Surrogate-model predictions for materials that may not exist (not first-principles results).

Formula & Symmetry & Case & Theory & Result \\
\hline
CuInSe₂(110) covered by NaHF₂(011̄2) & - & - & ML-r²SCAN+rVV10 with HSE06 band edges & valence offset (film less substrate) -5.64 eV \\
Ti₂Co₂Sn & Cmmm & (010) surface plane & ML-RPBE & adsorption energy of OH by RPBE -1.32 eV \\